GaMgLaGe₂ (#119); ML-DFT (r2SCAN); plasma energy ħω_p 3.60 eV
C₈H₁₂IN₃ (#2); ML-r2SCAN+rVV10; predicted band gap 3.39 eV